These calculated values have been blurred a little, so none is exact

Calculations on Bi in place of one Ge atom next to C at a Ge site in alpha-Ge with approximate HSE06 yield a binding energy (positive if they attract) (Bi_Ge(+1) + C_Ge(0) + e⁻ → Bi_Ge–C_Ge(0)) of 0.36 eV.

Calculations on a complex of substitutional C on the O sublattice and an In atom occupying a Ga site in β-Ga2O3 with approximate HSE06 (remark: the host may rearrange around C_O–In_Ga(+2)) yield a +2/0 thermodynamic level (from VBM) of 2.14 eV.

With approximate HSE06, we obtain for one Sn atom in place of a host Si atom in the first coordination shell of F occupying one O site in alpha-quartz SiO2 (remark: the host may rearrange around F_O(0)) a binding energy, neutral complex from neutral partners of 1.99 eV.

Calculations on Zr on the Hf sublattice paired with S substituting for O at nearest-neighbour distance in monoclinic HfO2 (space group P21/c) with approximate HSE06 yield a binding energy for all-neutral constituents of 0.01 eV.

With approximate HSE06, we obtain for La on Ca's site in cubic CaF2 a ε(+1/0) above the valence band maximum of 8.58 eV.

With approximate HSE06, we obtain for a complex of F at an O site and Zr on the Y site in bixbyite Y2O3 a (+2/+1) level measured from the valence band maximum of 4.41 eV.

Calculations on Ag migration by the interstitial mechanism in ZrO2 (space group P21/c) (monoclinic, charge +2, unpaired electrons: 1) with approximate HSE06 yield a long-range migration barrier (in all three dimensions) of 3.29 eV.

With approximate HSE06, we obtain for substitutional Ti on the In site directly beside Mg on the In sublattice in bixbyite In2O3 a neutral-state association energy of 2.33 eV.

With approximate HSE06, we obtain for the Al_La-Y_La complex in hexagonal La2O3 (remark: the host may rearrange around Al_La–Y_La(+1)) a complex binding energy, Al_La(+1) + Y_La(0) → Al_La–Y_La(+1) of -0.2 eV.

Calculations on the interstitial W atom with charge +2 in orthorhombic Si2N2O (unpaired electrons: 2) with approximate r2SCAN (remark: If the spin changes on the way, to 4 unpaired electrons, the barrier in r2SCAN could be as low as 0.76 eV; If the spin changes on the way, to 4 unpaired electrons, the barrier in HSE06 could be as low as 0.77 eV) yield a migration barrier (along [0 0 1]) of 0.93 eV.

Calculations on interstitial F beside Ca replacing a Ga atom in hexagonal GaN with approximate HSE06 (remark: Ca_Ga–F_i can rearrange into a lower defect; F_i can rearrange into a lower defect) yield an energy released by the reaction Ca_Ga(-1) + F_i(-1) → Ca_Ga–F_i(-2) of 0.53 eV.

With approximate HSE06, we obtain for a vacancy on the C site paired with a H interstitial in diamond (remark: v_C–H_i(-3) may not be converged) a defect-pair binding energy for v_C(-2) + H_i(-1) → v_C–H_i(-3) of 5.23 eV.

With approximate HSE06, we obtain for the +1 state of interstitial Au in LiTaO3 (space group R3c) (rhombohedral) (remark: The r2SCAN search in 80 sites also met a path whose top is at only about 1.3 eV) a kinetic barrier to long-range diffusion (within the (0 0 1) plane) of 1.27 eV.

With approximate r2SCAN, we obtain for Co_Au + V_Au complex in Au (fcc) a hopping barrier for long-range diffusion (in all three dimensions) of 0.44 eV.

Calculations on Se in place of one P atom next to the P vacancy in zinc-blende InP (space group F-43m) with approximate HSE06 yield a binding energy (positive if they attract) (Se_P(+1) + v_P(+1) → Se_P–v_P(+2)) of -0.23 eV.

With approximate r2SCAN, we obtain for diffusing B interstitials in WC-type TaN an energy barrier for diffusion (excluding formation) (within the (0 0 1) plane) of 0.64 eV.